Estimates for ideal, clean interfaces

1. VIr3 (100) covered by NbTe4 (110): ML-estimated r²SCAN+rVV10 ideal work of separation 2.58 J m-2
2. Im-3m Ta(100) on Fm-3m TaC(100): ML-estimated r²SCAN+rVV10 ideal work of separation 5.3 J m-2
3. Pt(001) on Zr-ended CaZrO3(010) (orthorhombic perovskite structure): ML-estimated r²SCAN+rVV10 (remark: this method failed a lab check: a work of adhesion's change between two substrates) ideal work of separation 1.85 J m-2
4. P63/mmc C(0001) on C2/c Nb2O5(001): ML-estimated r²SCAN+rVV10 (remark: this method failed a lab check: work of separation) ideal work of separation 0.25 J m-2
5. Ti2O (01-11) covered by Ti (10-11): ML-estimated r²SCAN+rVV10 ideal work of separation 4.29 J m-2
6. Bi2TeO5 (100) covered by ZrIr3 (100): ML-estimated r²SCAN+rVV10 (remark: this method failed a lab check: work of separation) ideal work of separation 2.09 J m-2
7. Rh (110) covered by FePd (101): ML-estimated r²SCAN+rVV10 ideal work of separation 3.82 J m-2
8. hexagonal BN (0001) covered by Nb (100): ML-estimated r²SCAN+rVV10 (remark: this method failed a lab check: work of separation) ideal work of separation 0.74 J m-2
9. Pnnm CuSe2(101) on P21/c Co2Al9(001): ML-estimated r²SCAN+rVV10 ideal work of separation 2.26 J m-2
10. Nb (100) covered by Ti5Si4 (101): ML-estimated r²SCAN+rVV10 ideal work of separation 4.47 J m-2
11. Pt3Si (110) covered by ScPt (111): ML-estimated r²SCAN+rVV10 ideal work of separation 3.74 J m-2
12. F-43m HoAuSn(110) on R-3 Y6WO12(01-12): ML-estimated r²SCAN+rVV10 ideal work of separation 1.81 J m-2
13. Fdd2 Ba3P4(010) on R-3m Sr2NBr(10-14): ML-estimated r²SCAN+rVV10 ideal work of separation 0.48 J m-2
14. Sr3V2O8 (0001) covered by LaRh (010): ML-estimated r²SCAN+rVV10 (remark: this method failed a lab check: work of separation) ideal work of separation 0.99 J m-2
15. La (001)/Ta-ended TaN (0001) (tungsten carbide structure): ML-estimated r²SCAN+rVV10 (remark: this method has passed no lab check, and failed one on pairs that react) ideal work of separation 2.98 J m-2
16. Nb (110) covered by Pd2B (010): ML-estimated r²SCAN+rVV10 ideal work of separation 3.92 J m-2
17. Sn (101) covered by Cs (110): ML-estimated r²SCAN+rVV10 ideal work of separation 0.77 J m-2
18. Pm-3m LaMg(110) on I4/mmm NbPd3(001): ML-estimated r²SCAN+rVV10 ideal work of separation 2.92 J m-2
19. ZrS3 (001) covered by Li (110): ML-estimated r²SCAN+rVV10 (remark: this method failed a lab check: work of separation) ideal work of separation 1.97 J m-2
20. Pnma CaTiO3(001) on Pnma CaSnO3(001): ML-estimated r²SCAN+rVV10 ideal work of separation 2.99 J m-2
21. In(101) on Mg-ended KMgF3(001) (cubic perovskite structure): ML-estimated r²SCAN+rVV10 (remark: this method failed a lab check: a work of adhesion's change between two substrates) ideal work of separation 0.31 J m-2
22. Cmcm ZrSi(001) on P2/c InTaO4(110): ML-estimated r²SCAN+rVV10 (remark: this method failed a lab check: work of separation) ideal work of separation 1.94 J m-2
23. Au (001)/PbF2 (111) (fluorite type): ML-estimated r²SCAN+rVV10 (remark: this method failed a lab check: a work of adhesion's change between two substrates) ideal work of separation 0.61 J m-2
24. SiO2 (101) (P41212) covered by GaF3 (0001): ML-estimated r²SCAN+rVV10 ideal work of separation 2.63 J m-2